Crystal, Symmetry, Functional, Remark, Highest optical phonon frequency at Γ [cm^-1]
Tl6InTe4Cl, No. 186, ML-r2SCAN+rVV10, without LO-TO splitting, 165
ScAg3Se3, No. 148, ML-r2SCAN+rVV10, without LO-TO splitting, 229
K2NaCrF6, I4/mmm, ML-r2SCAN+U, without LO-TO splitting, 593
Ca2BiFeO6, No. 36, ML-r2SCAN+U, without LO-TO splitting, 691
Ca6CoGe10S28, No. 2, ML-r2SCAN+rVV10, without LO-TO splitting, 443
stannite Cu2ZnGeTe4, -, ML-r2SCAN+rVV10, without LO-TO splitting, 228
ErLaO3, No. 161, ML-r2SCANh, without LO-TO splitting, 612
BaZn(PO4)F, P212121, ML-r2SCAN meta-GGA, without LO-TO splitting, 1096